Rough figures, taken from calculations and perturbed at random.

Estimated unrelaxed work of separation for the interface between largely disordered Be3Zr and a-HfO2, with 4.5 interfacial O atoms per nm² (remark: a learned potential made the glass) (approximate r2SCAN): about 3.0 J/m².
The entry for crystalline Hf3WN4 on amorphous Al2O3 with 4.5 O/nm² between them (remark: a learned potential made the glass) records the approximate r2SCAN unrelaxed work of separation as about 4.85 J/m².
For the interface between GaTi and a-SiO2 (remark: a learned potential made the glass), the unrelaxed work of separation at the approximate r2SCAN level of theory is 0.53 J/m².
For the interface between crystalline Mo3ScN4 and a-Al2O3 (remark: a learned potential made the glass), the unrelaxed work of separation at the approximate r2SCAN level of theory is about 1.63 J/m².
